{"compound": "Ru", "space_group": "P63/mmc", "system": "dilute V solute", "method": "ML-r²SCAN", "enthalpy of solution from the pure element [eV]": -0.7}
{"compound": "hexagonal close-packed W", "system": "isolated Cu solute atom", "method": "ML-r²SCAN", "enthalpy of solution from the pure element [eV]": 1.5}